Estimates, from a fitted model

For each compound: ML-estimated formation energy [eV per atom]; ML-estimated volume per atom [Å³]
Np₂Te₅ = -1.01, 29.1
UBr₂O₂ (#62) = -2.37, 23.6
Pu₃Cd₅ = -0.29, 24.3
U₂GeH₄O₁₀ = -2.24, 12.77
PuGe = -0.74, 23.1
USO5 = -2.40, 14.90
Cs2US4 = -1.60, 32.7
Mg₂U = 0.05, 24.4